# Neural-network predictions for materials that may not exist (not first-principles results)

We ran ML-r2SCAN+rVV10 on NbTe3 [P21/m] and found that its imaginary part of the interband dielectric function at 0.5 eV is 20.